# Estimates from a network trained on simulations for possibly hypothetical materials (not calculations)

Calculations on non-crystalline Sr₀.₃₄Al₀.₃₁Ta₀.₂₄Si₀.₁₁O₁.₆₂₅ with an ML model of a learned potential yield a density of 4.78 g/cm³.

Calculations on non-crystalline As₀.₁₅Sb₀.₁₄Te₀.₅Se₀.₂₁ with an ML model of a learned potential yield a density of 5.45 g/cm³.

With an ML model of a learned potential, we obtain for non-crystalline Ge₀.₂₆As₀.₂₃S₀.₅₁ a density of 3.21 g/cm³.

Calculations on non-crystalline Si₀.₆₁As₀.₁₄Sb₀.₂₅ with an ML model of a learned potential yield a density of 4.29 g/cm³.

Calculations on amorphous Al54Ti40As6 oxide with an ML model of a learned potential yield a density of 3.65 g/cm³.

With an ML model of a learned potential, we obtain for non-crystalline Ge₀.₂₈Te₀.₆₁Se₀.₁₁ a density of 5.13 g/cm³.

With an ML model of a learned potential, we obtain for non-crystalline Si₀.₆Al₀.₂₂La₀.₁₈O₁.₈ a density of 3.12 g/cm³.

With an ML model of a learned potential, we obtain for amorphous S46Ta36Ba11Mg7 oxide a density of 4.73 g/cm³.

With an ML model of a learned potential, we obtain for non-crystalline Ge₀.₁₂As₀.₁₈Sb₀.₀₇Te₀.₅₂Se₀.₁₁ a density of 5.25 g/cm³.

With an ML model of a learned potential, we obtain for non-crystalline LaSiOxNy (La:Si = 56:44, O:N = 71:29) a density of 5.05 g/cm³.

Calculations on amorphous scandium tantalum yttrium oxide (Ta/(Sc+Ta+Y) = 0.17, Y/(Sc+Ta+Y) = 0.05) with an ML model of a learned potential yield a density of 4.81 g/cm³.

Calculations on amorphous Ge10S9Se68Te13 with an ML model of a learned potential yield a density of 4.16 g/cm³.

With an ML model of a learned potential, we obtain for non-crystalline Ta₀.₄₂Si₀.₃₇Sr₀.₂₁O₂ a density of 5.06 g/cm³.

Calculations on non-crystalline Ge₀.₅₇As₀.₁₈Te₀.₂₅ with an ML model of a learned potential yield a density of 5.12 g/cm³.

Calculations on amorphous Y56Si41Ta3 oxynitride with 30% N with an ML model of a learned potential yield a density of 4.48 g/cm³.

With an ML model of a learned potential, we obtain for amorphous Si62Sb5Te33 a density of 4.07 g/cm³.

With an ML model of a learned potential, we obtain for amorphous As30Sb14Te56 a density of 5.65 g/cm³.

With an ML model of a learned potential, we obtain for non-crystalline Ge₀.₂₇As₀.₀₅Se₀.₆₈ a density of 3.92 g/cm³.

Calculations on amorphous Ge22As10S55Se13 with an ML model of a learned potential yield a density of 2.80 g/cm³.

Calculations on amorphous Ta42Sc36Al22 oxide with an ML model of a learned potential yield a density of 5.57 g/cm³.

Calculations on non-crystalline Ga₀.₂₈Se₀.₀₇S₀.₆₅ with an ML model of a learned potential yield a density of 2.96 g/cm³.

Calculations on non-crystalline Si₀.₄₃Al₀.₃₁Mg₀.₂₆O₁.₅₈₅ with an ML model of a learned potential yield a density of 2.58 g/cm³.

With an ML model of a learned potential, we obtain for non-crystalline Ge₀.₂₄As₀.₂₄S₀.₅₂ a density of 3.14 g/cm³.

With an ML model of a learned potential, we obtain for non-crystalline Si₀.₅₅Al₀.₃₂Y₀.₁₃O₁.₇₇₅ a density of 2.76 g/cm³.